Estimates, from a fitted model

For each compound: ML-estimated energy gap [eV]; ML-estimated static dielectric constant; ML-estimated formation enthalpy [eV per atom]; ML-estimated coefficient of linear thermal expansion [ppm/K]; ML-estimated polycrystalline bulk modulus [GPa]
CsI0.5V0.5O2F2 3.01 8 -2.19 30 19
Li12.3Na0.7P4Br3N10 4.91 9 -1.10 21 62
Al₂.₁Ga₀.₉Si₀.₀₀₀₃N₃ 5.01 9 -1.37 4.0 200
ScTlO₂ 2.55 31 -2.63 13 100
K₂CaP₄O₁₂ 7.65 5.7 -2.69 20 37
rhombohedral NaSi₀.₀₂Ge₀.₉₈AlO₄ (#148) 5.85 6.0 -2.60 9 63
Ba₂MgHgO₄ 2.87 14 -2.36 12 80
LaNd₂IO₄ 4.02 18 -3.45 14 71
Sr(BeP)2 1.65 14 -0.85 10 76
NbTl₃S₄ 2.19 20 -0.68 23 23
Te₀.₇S₀.₃ 0.98 28 0.00 26 18
La₄InSb₀.₈Bi₀.₂S₉ 2.00 23 -1.80 13 57
CrBi₂Br₂O₁₁ 2.68 18 -0.68 22 43
ZrTa₀.₆Nb₀.₄N₃ 1.55 76 -1.44 6.8 240
Ge₂Mo₄P₆O₂₅ 2.57 7.2 -2.23 9 75
In0.3Ga0.7Sb 0.49 16 -0.19 6.5 54
Ce₃SeO₆Cl₃ 3.12 11 -2.85 14 77
Rb0.95Na0.05CrP2O7 3.14 6.7 -2.53 12 61
EuDyS₃ 1.56 17 -2.27 11 79
Cs2TiI0.12Cl5.88 2.29 7.3 -2.08 38 12
Zn2TeMoS7 2.03 10 -0.54 14 26
cubic Ag₃SeBr (#221) 0.83 17 -0.24 22 44
Ce₃AlHgS₇ 2.29 15 -1.90 11 61
Cs₆NbTlAs₄ 1.07 12 -0.56 29 16
BaTe₂P₃.₆As₀.₄ 1.18 16 -0.60 14 28
Cu₂TeS₃ 1.32 12 -0.19 13 51
Sr₃Tb₂Sb₄S₁₆ 1.85 19 -1.15 15 39
monoclinic GeH₁₂C₄O₃ (#14) 5.99 4.0 -0.47 28 10
Ga₄Sn₀.₂Pb₀.₈O₈ 3.46 14 -1.97 6.2 160
Te₀.₄₁Se₀.₅₉ 1.12 23 -0.03 28 18
CuPtC₄N₄ 3.37 4.1 0.29 9 39
BiPbO₂F 2.76 36 -1.59 15 53